1. a-SiO$_{2}$/(Eu,Sc)O$_{x}$/a-HfO$_{2}$ (Eu:Sc = 75:25 in the interlayer): ML-r2SCAN meta-GGA (remark: a learned potential made the glass; this method failed a lab check; the HfO2 is largely crystalline) threshold shift -0.346 V
2. a-SiO$_{2}$/(Te,Ti)O$_{x}$/a-HfO$_{2}$ (Te:Ti = 75:25 in the interlayer): ML-r2SCAN meta-GGA (remark: a learned potential made the glass; this method failed a lab check; the HfO2 is largely crystalline) threshold shift -0.784 V
3. a-SiO$_{2}$/(Ag,Ge)O$_{x}$/a-HfO$_{2}$ (Ag:Ge = 50:50 in the interlayer): ML-r2SCAN meta-GGA (remark: a learned potential made the glass; this method failed a lab check; the HfO2 is largely crystalline) threshold shift -0.710 V
4. a-SiO$_{2}$/(Tl,Sc)O$_{x}$/a-HfO$_{2}$ (Tl:Sc = 75:25 in the interlayer): ML-r2SCAN meta-GGA (remark: a learned potential made the glass; this method failed a lab check; the HfO2 is largely crystalline) threshold shift -1.001 V
5. amorphous SiO2/HfO2 with an oxide layer of 50% Pa and 50% W, at 3.6×10¹⁴ cations/cm²: ML-r2SCAN meta-GGA (remark: a learned potential made the glass; this method failed a lab check; the HfO2 is largely crystalline) threshold shift -0.236 V
6. amorphous SiO$_{2}$–HfO$_{2}$ dielectric stack whose Rb–Sr–O interlayer contains 10.9×10¹⁴ cations per square centimetre (50% Rb and 50% Sr): ML-r2SCAN meta-GGA (remark: a learned potential made the glass; this method failed a lab check; the HfO2 is largely crystalline) threshold shift -1.766 V
7. amorphous SiO2/HfO2 with an oxide layer of 50% Tb and 50% La, at 10.9×10¹⁴ cations/cm²: ML-r2SCAN meta-GGA (remark: a learned potential made the glass; this method failed a lab check; the HfO2 is largely crystalline) threshold shift -0.540 V
8. stack with Zr oxide between amorphous SiO$_{2}$ and amorphous HfO$_{2}$: ML-r2SCAN meta-GGA (remark: a learned potential made the glass; this method failed a lab check; the HfO2 is largely crystalline) threshold shift -0.091 V
9. amorphous SiO2/HfO2 with an oxide layer of 75% Be and 25% Pr: ML-r2SCAN meta-GGA (remark: a learned potential made the glass; this method failed a lab check; the HfO2 is largely crystalline) threshold shift -0.154 V
10. amorphous SiO2/HfO2 with an oxide layer of 75% Nd and 25% Lu: ML-r2SCAN meta-GGA (remark: a learned potential made the glass; this method failed a lab check; the HfO2 is largely crystalline) threshold shift -0.497 V
11. amorphous SiO2/HfO2 with an oxide layer of 50% Ba and 50% Rb: ML-r2SCAN meta-GGA (remark: a learned potential made the glass; this method failed a lab check; the HfO2 is largely crystalline) threshold shift -1.798 V
12. a-SiO$_{2}$/(Gd,V)O$_{x}$/a-HfO$_{2}$ (Gd:V = 50:50 in the interlayer): ML-r2SCAN meta-GGA (remark: a learned potential made the glass; this method failed a lab check; the HfO2 is largely crystalline) threshold shift -0.259 V
13. a-SiO$_{2}$/(Pm,Ta)O$_{x}$/a-HfO$_{2}$ (Pm:Ta = 75:25 in the interlayer): ML-r2SCAN meta-GGA (remark: a learned potential made the glass; this method failed a lab check; the HfO2 is largely crystalline) threshold shift -0.401 V
14. a-SiO$_{2}$/(Ce,Mo)O$_{x}$/a-HfO$_{2}$ (Ce:Mo = 75:25 in the interlayer): ML-r2SCAN meta-GGA (remark: a learned potential made the glass; this method failed a lab check; the HfO2 is largely crystalline) threshold shift -0.474 V
15. a-SiO$_{2}$/(Ge,Y)O$_{x}$/a-HfO$_{2}$ (Ge:Y = 75:25 in the interlayer): ML-r2SCAN meta-GGA (remark: a learned potential made the glass; this method failed a lab check; the HfO2 is largely crystalline) threshold shift -0.118 V
16. amorphous SiO2/HfO2 with an oxide layer of 50% Ti and 50% Sn: ML-r2SCAN meta-GGA (remark: a learned potential made the glass; this method failed a lab check; the HfO2 is largely crystalline) threshold shift -0.116 V
17. amorphous SiO2/HfO2 with an oxide layer of 75% In and 25% Ca: ML-r2SCAN meta-GGA (remark: a learned potential made the glass; this method failed a lab check; the HfO2 is largely crystalline) threshold shift -0.399 V
18. a-SiO$_{2}$/(Pm,C)O$_{x}$/a-HfO$_{2}$ (Pm:C = 75:25 in the interlayer): ML-r2SCAN meta-GGA (remark: a learned potential made the glass; this method failed a lab check; the HfO2 is largely crystalline) threshold shift -0.511 V
19. amorphous SiO2/HfO2 with an oxide layer of Ge: ML-r2SCAN meta-GGA (remark: a learned potential made the glass; this method failed a lab check; the HfO2 is largely crystalline) threshold shift -0.060 V
20. a-SiO$_{2}$/(Ra,In)O$_{x}$/a-HfO$_{2}$ (Ra:In = 50:50 in the interlayer): ML-r2SCAN meta-GGA (remark: a learned potential made the glass; this method failed a lab check; the HfO2 is largely crystalline) threshold shift -0.838 V
21. a-SiO$_{2}$/(V,Ca)O$_{x}$/a-HfO$_{2}$ (V:Ca = 75:25 in the interlayer): ML-r2SCAN meta-GGA (remark: a learned potential made the glass; this method failed a lab check; the HfO2 is largely crystalline) threshold shift -0.361 V
22. SiO$_{2}$/HfO$_{2}$ (amorphous, dipole layer: B oxide, cation dose: 10.9×10¹⁴/cm²): ML-r2SCAN meta-GGA (remark: a learned potential made the glass; this method failed a lab check; the HfO2 is largely crystalline) threshold shift -0.140 V
23. amorphous SiO2/HfO2 with an oxide layer of 50% Ba and 50% Sr: ML-r2SCAN meta-GGA (remark: a learned potential made the glass; this method failed a lab check; the HfO2 is largely crystalline) threshold shift -1.289 V
24. SiO$_{2}$/HfO$_{2}$ (amorphous, dipole layer: Sr oxide, cation dose: 10.9×10¹⁴/cm²): ML-r2SCAN meta-GGA (remark: a learned potential made the glass; this method failed a lab check; the HfO2 is largely crystalline) threshold shift -1.148 V
25. stack with U oxide between amorphous SiO$_{2}$ and amorphous HfO$_{2}$: ML-r2SCAN meta-GGA (remark: a learned potential made the glass; this method failed a lab check; the HfO2 is largely crystalline) threshold shift -0.257 V
26. a-SiO$_{2}$/(La,Ti)O$_{x}$/a-HfO$_{2}$ (La:Ti = 75:25 in the interlayer): ML-r2SCAN meta-GGA (remark: a learned potential made the glass; this method failed a lab check; the HfO2 is largely crystalline) threshold shift -0.496 V
27. a-SiO$_{2}$/(Sr,Sm)O$_{x}$/a-HfO$_{2}$ (Sr:Sm = 75:25 in the interlayer): ML-r2SCAN meta-GGA (remark: a learned potential made the glass; this method failed a lab check; the HfO2 is largely crystalline) threshold shift -1.026 V
28. a-SiO$_{2}$/(Gd,Pr)O$_{x}$/a-HfO$_{2}$ (Gd:Pr = 75:25 in the interlayer): ML-r2SCAN meta-GGA (remark: a learned potential made the glass; this method failed a lab check; the HfO2 is largely crystalline) threshold shift -0.496 V
29. a-SiO$_{2}$/(La,Zr)O$_{x}$/a-HfO$_{2}$ (La:Zr = 50:50 in the interlayer): ML-r2SCAN meta-GGA (remark: a learned potential made the glass; this method failed a lab check; the HfO2 is largely crystalline) threshold shift -0.400 V
30. a-SiO$_{2}$/(Nd,Mo)O$_{x}$/a-HfO$_{2}$ (Nd:Mo = 50:50 in the interlayer): ML-r2SCAN meta-GGA (remark: a learned potential made the glass; this method failed a lab check; the HfO2 is largely crystalline) threshold shift -0.377 V
31. a-SiO$_{2}$/(La,Sc)O$_{x}$/a-HfO$_{2}$ (La:Sc = 50:50 in the interlayer): ML-r2SCAN meta-GGA (remark: a learned potential made the glass; this method failed a lab check; the HfO2 is largely crystalline) threshold shift -0.418 V
32. a-SiO$_{2}$/(Gd,Mo)O$_{x}$/a-HfO$_{2}$ (Gd:Mo = 50:50 in the interlayer): ML-r2SCAN meta-GGA (remark: a learned potential made the glass; this method failed a lab check; the HfO2 is largely crystalline) threshold shift -0.275 V